README: all listed values are machine-learned estimates of what the stated method would give and should not be cited as calculations or measurements. Some random noise has been added.

Estimated r2SCAN segregation energy (negative when the best interface site is more stable than a site inside the semiconductor) for a single Te atom replacing Ge at the interface of Ge(001) with an overlayer of ZrSi (remark: an idealized interface): -2.4 eV.
In the estimated HSE06 description of one Zr atom in an interstitial position bound to the vacancy-centred Be4V cluster in germanium, the sequential binding energy (energy with which the preformed neutral cluster holds one further neutral interstitial) is 2.00 eV.
What does estimated HSE06 give for the binding energy of an empty Se lattice site immediately neighbouring As occupying one Se site in monolayer MoSe2 (remark: all defects neutral)? 1.6 eV.
Evaluating the pairing energy (isolated neutral defects minus neutral pair, positive if bound) for the 1NN complex of substitutional Au on the Ge site with the Bi-on-O substitution in quartz-type GeO2 with estimated HSE06 gives 4.4 eV.
For reference, the estimated HSE06 neutral complex binding energy for an extra Cl atom between lattice sites immediately neighbouring Ca on the Si sublattice in Si is about 2.8 eV.
If estimated HSE06 is used for the first-neighbour pair formed by Ba on the Ge sublattice and La substituting for Ge in SiGe (F-43m), the resulting complex binding energy (sum of the two neutral formation energies minus that of the neutral pair) is 1.38 eV.
When Sr2TiO4(001) (K2NiF4 structure) covered first with 0.67 ML of C and then with Ag(111) (remark: not checked against measurements) is treated with estimated r2SCAN, the relaxed separation work is 0.8 J/m2.
Our estimated HSE06 estimate of the neutral-pair binding energy for InGaZnO4 (P2/m) containing the V_O defect and substitutional Ba on the In site as nearest neighbours is 2.7 eV.
System: the N_i defect immediately neighbouring Mg at a site normally held by Si in Si (Fd-3m); functional: estimated HSE06; neutral binding energy (referenced to the two isolated neutral defects, positive if pairing is favoured): 1.93 eV.
Checked the estimated HSE06 total binding energy (fully separated minus clustered, neutral charge states throughout) for a vacancy whose nearest neighbours include two Mg and one Be in Ge (Fd-3m) and got 3.12 eV.
For B at an interstitial site trapped by the Be3V complex in germanium, we find the estimated HSE06 trap binding energy (last interstitial only, all species neutral, positive if trapped) to be 3.1 eV.
At the estimated r2SCAN level, the work of separation for Pt3Sn(111) on S-ended 211 MAX-type Ti2SC(0001) with Mn at an areal density of 8.7 nm^-2 between them (remark: not checked against measurements) is 2.7 J/m2.
Entry for a pair of adjacent defects in bulk 2H-WS2 comprising an extra Ti atom between lattice sites and one Te atom in place of a host S atom: estimated HSE06 binding energy (separated minus paired, all defects neutral) = about 0.39 eV.
For Au(111) in contact with baryte-type BaSO4(100) across an interface containing 11.2 Mg atoms per square nanometre (remark: this method failed a lab check: a work of adhesion's change between two substrates), the relaxed work of separation expected from estimated r2SCAN+rVV10 is 0.6 J/m2.
